These calculated values have been blurred a little, so none is exact.

Turning to the In0.125Al0.8125Ga0.0625N/AlxGa1−xN (x = 0.125) heterojunction, pseudomorphic on GaN(0001) (remark: this method failed a lab check: barrier for holes), the approximate HSE06+SOC VBO (In0.125Al0.8125Ga0.0625N relative to Al0.125Ga0.875N) amounts to -0.4 eV.
The VBO (CdS0.625Se0.375 relative to MgSe) for the CdS1−xSex (x = 0.375)/MgSe heterojunction, pseudomorphic on ZnTe(001), according to approximate HSE06+SOC, is about 0.7 eV.
In the case of Al0.625Ga0.375P0.625Sb0.375/Al0.75Ga0.25As0.625P0.375 on GaAs(001), the VBO (Al0.625Ga0.375P0.625Sb0.375 relative to Al0.75Ga0.25As0.625P0.375) from approximate HSE06+SOC is 0.45 eV.
Here the VBO (Al0.75Ga0.25P0.6875Sb0.3125 relative to In0.4375Al0.5625P) for the Al0.75Ga0.25P0.6875Sb0.3125/InxAl1−xP (x = 0.4375) heterojunction, pseudomorphic on GaAs(001) is given by approximate HSE06+SOC as about 0.8 eV.
For the KNbO3/LaScO3 heterojunction, pseudomorphic on LaAl0.5Y0.5O3(001), we find the approximate dielectric-dependent hybrid+SOC VBO (KNbO3 relative to LaScO3) to be 0.0 eV.
For the AgNbO3/K0.5Ag0.5Nb0.5Sb0.5O3 heterojunction, pseudomorphic on SrTiO3(001), the VBO (AgNbO3 relative to K0.5Ag0.5Nb0.5Sb0.5O3) at the approximate dielectric-dependent hybrid+SOC level of theory is 0.61 eV.
The short answer is that the approximate dielectric-dependent hybrid+SOC VBO (KTaO3 relative to KNbO3) for the KTaO3/KNbO3 heterojunction, pseudomorphic on CaSnO3(001) is about -0.04 eV.
